These calculated values have been blurred a little, so none is exact.

As for the F–Zr complex (F_O–Zr_Sc) in cubic Sc₂O₃ (Ia3̄), the binding energy E_b (energy cost of separating the pair) for neutral pair from neutral constituents with approximate HSE comes out at about 0.96 eV.
Here the binding energy E_b (energy cost of separating the pair) for neutral pair from neutral constituents for the Mg–Mg complex (Mg_Zr–Mg_Zr) in monoclinic ZrO₂ (remark: the host may rearrange around Mg_Zr–Mg_Zr(0)) is given by approximate HSE as 1.0 eV.
For the Ti–Zr complex (Ti_Al–Zr_Al) in AlN, the binding energy E_b (energy cost of separating the pair) for (Ti_Al–Zr_Al)⁻² formed from Ti_Al⁻¹ + Zr_Al⁻¹ expected from approximate PBE0 is 0.75 eV.
Property: transition level ε(+2/+1) measured from the VBM; system: the Hf–O complex (Hf_Al–O_N) in AlN; approximate PBE0 value: 4.29 eV.
